Neural-network predictions for possibly hypothetical materials (not first-principles results).

[ML-r²SCAN] AgScHfS4(110) surface (P4122, no. 91): valence band maximum below the vacuum level = 5.90 eV
[ML-r²SCAN] La2ZnO4(001) surface (Cmce, no. 64): valence band maximum below the vacuum level = 4.95 eV
[ML-r²SCAN] YCuSnS3(001) surface (P21/m, no. 11): valence band maximum below the vacuum level = 5.00 eV
[ML-r²SCAN] Lu2BeS4(101) surface (Pnma, no. 62): valence band maximum below the vacuum level = 5.92 eV
[ML-r²SCAN] SrGeTeO6(10-12) surface (P-31c, no. 163): valence band maximum below the vacuum level = 6.72 eV
[ML-r2SCAN+rVV10] ZnCd2Te3(071) surface (Imm2, no. 44): valence band maximum below the vacuum level = 5.50 eV
[ML-r²SCAN] YGeS3(0001) surface (R-3, no. 148): valence band maximum below the vacuum level = 6.81 eV
[ML-r²SCAN] K2CaCeO4 (Cm), (010) surface: valence band maximum below the vacuum level = 3.44 eV
[ML-r2SCAN+rVV10] NaLi2AsSe4(112) surface (I-42m, no. 121): valence band maximum below the vacuum level = 5.64 eV
[ML-r²SCAN] BaCu2GeS4 (P3121), (10-12) surface: valence band maximum below the vacuum level = 4.64 eV
[ML-r2SCAN+rVV10] BaSbO2Cl(130) surface (Cmcm, no. 63): valence band maximum below the vacuum level = 4.95 eV
[ML-r2SCAN+rVV10] Sr(SH)Br (Pnma), (001) surface: valence band maximum below the vacuum level = 6.37 eV
[ML-r²SCAN] AcZrSbO6(010) surface (Pna21, no. 33): valence band maximum below the vacuum level = 6.26 eV
[ML-r2SCAN+U+rVV10] SrGd2NiO5(010) surface (Immm, no. 71): valence band maximum below the vacuum level = 5.59 eV
[ML-r2SCAN+rVV10] C7H7CoNO6(001) surface (C2/c, no. 15): valence band maximum below the vacuum level = 4.87 eV
[ML-r2SCAN+rVV10] Gd3Se2Br5(001) surface (Pnma, no. 62): valence band maximum below the vacuum level = 6.80 eV